Estimates, from a fitted model

ML-estimated electronic dielectric constant:
trigonal RbFe(TeO₄)₂ [P3̄m1] is 3.59
LiAs₂O₅ is 3.16
Mg₃TlP₃ is 9.2
ZnCrO₂ is 4.82
orthorhombic Fe₂Se₃ [Pnma] is 11.9
PrBO₃ is 3.55
Mg₃V₉Ag₃Pd₂O₃₁ is 4.65
KPWO₆ is 3.30
CdCl is 4.24
Sn₀.₂Ti₀.₈O₂ is 5.7
Al0.64In0.13B0.1955Ga0.0345N is 4.43
Ge₅S₂₆Cu₆As₆ is 6.9
GdO3Tb is 4.19
ZnMnS₂ is 5.2
Na3TbInHS4 is 5.1
trigonal RbBi(MoO₄)₂ [P3̄m1] is 3.92
BaNiB₂O₅ is 3.10
AlFeF₆ is 2.24
La₃MgTeP₃S₁₂ is 5.6
cubic In₂FeO₄ [Fd3̄m] is 4.14
Pb₃CaTa₂O₉ is 5.5
TlFe3BiAs5O19 is 4.01
AgAl₀.₇Ga₀.₃Te₂ is 7.6
La(YbO2)3 is 3.84
Ga0.44In0.56N is 5.9
V₂.₄As₀.₆O₅ is 5.6
Rb₃Li₄H₁₃C₃N₁₀ is 2.77
ordered Al₀.₆In₀.₄N is 4.86
La2MnCuS6 is 8.9
orthorhombic Fe₂GeS₄ [Pnma] is 8.6
AsAgO₂ is 4.59
K₀.₃Cs₀.₇F is 2.16